Values estimated by a neural network for known or invented materials (not simulated directly).

compound, symmetry, case, theory, remark, result
Hf3Ti6Nb9Si2B20, P4/mmm, -, ML-r2SCAN, -, Drude plasma frequency 3.1 eV
"LaSc0.75Lu0.25O3/lanthanum gallate interface, pseudomorphic on SrTiO3(001)", -, -, an ML model of a dielectric-dependent hybrid + SOC, this method failed a lab check, valence band offset (LaSc0.75Lu0.25O3 relative to LaGaO3) 0.4 eV
B-ended titanium diboride (0001) covered by zinc(0001), -, -, ML-r²SCAN+rVV10, this method failed a lab check, work of separation (WoS) 2.4 J m⁻²
BaZr0.75Ti0.25O3/LaScO3 on SrSnO3(001), -, -, an ML model of a dielectric-dependent hybrid + SOC, this method failed a lab check, valence band offset (BaZr0.75Ti0.25O3 relative to LaScO3) -0.2 eV
Zn18Be17BaSe36, I-42m, -, ML-HSEsol, -, E_form -0.9 eV per atom
FeSnC2O6, R-3, -, ML-r²SCAN+U, -, predicted band gap E_g 3.0 eV
ThLaN, P-3m1, (12-32) surface, ML-r2SCAN, -, r²SCAN ΔE_ads(H) -1.0 eV
Ga2AgCa3, P4/mmm, (001) surface, ML-r2SCAN, -, work function 3.6 eV
rhodium monotelluride (10-11) (P63/mmc)/magnesium silicon arsenide (101) (I-42d) interface, -, -, ML-r²SCAN+rVV10, this method failed a lab check, work of interfacial separation 1.3 J m⁻²
SnCs2S14, P21/c, -, ML-r2SCAN, -, r2SCAN electronic dielectric constant 4.4
Ir6Ru2B, Fm-3m, -, ML-r2SCAN, -, Drude plasma frequency 7.2 eV
monolayer MoS2 on NbSe2, -, -, ML-r²SCAN+rVV10 with HSE06 band edges, this method failed a lab check, Schottky barrier height for electrons 1.4 eV
Ir9Mg2Hf, P4/mmm, "Hf_Mg + Mg_Hf antisite pair, charge: 0", ML-r2SCAN, -, formation energy of a close antisite pair -0.2 eV
ThTcZr2, Fm-3m, (100) surface, ML-r2SCAN, -, work function 3.1 eV
W7Co8CrV48, Fd-3m, -, ML-r2SCAN, -, Drude plasma frequency 2.5 eV
ZrReGe, P-62m, (10-10) surface, ML-RPBE, -, RPBE adsorption energy of N -1.8 eV